ML-r2SCAN+rVV10, quasi-harmonic to first order predicts that CuNi2SeS2 (space group Cmc21) has a mean linear thermal expansion at 300 K by r2SCAN of 6.9 10⁻⁶/K.
ML-r2SCAN with HSE06 band edges predicts that NbIr3 on AlGaN2(000-1) (remark: this method failed a lab check) has an electron barrier of 2.08 eV.
ML-r²SCAN gives Ba8Ca4Zn3Pd16Ru9 (space group R3m) a formation energy of -0.35 eV per atom.
ML-r²SCAN gives the LaGeSe3(10-2) surface (space group P21/c) an ionization potential of 5.34 eV.
ML-r²SCAN gives Si21.8Al12.4Hf7O24.1N34.7 glass (remark: a learned potential made the glass) a static dielectric constant of 10.5.
ML-HSE06+SOC predicts that the Al0.8125In0.1875As/GaP0.3125As0.6875 heterojunction grown on In0.625Ga0.375P(001) (remark: this method failed a lab check) has an electron barrier from the first layer into the second of -0.16 eV.
ML-r2SCAN on a learned potential's paths gives Ti migration by the vacancy mechanism in Tl4TiSnO6 (space group P-1) (charge: 2, path: the easiest) a migration barrier of 1.85 eV.
ML-r2SCAN on a learned potential's paths gives Mg vacancy (V_Mg) diffusion in Mg3Zr (space group Pm-3m) (path: the easiest) a migration barrier of 0.41 eV.
ML-r2SCAN+rVV10 predicts that Rb2TiBr6 (space group P3121) has a hole mass of 1.96 m_e.
ML-HSE06+SOC predicts that the Ge0.96875Si0.03125/Ge heterojunction grown on GaSb(001) (remark: this method failed a lab check) has an electron barrier from the first layer into the second of 0.01 eV.
ML-r²SCAN gives the Gd4Zr3O12(120) surface (space group P2221) (from the bulk band edges) an ionization potential of 6.12 eV.
ML-HSE predicts that Mn2WF7 (space group C2) has an electronic permittivity of 2.33.